cubic Gd2Os (#225) by ML-r2SCAN+rVV10 => avg. Im ε_inter for λ from 800 to 2500 nm 34.2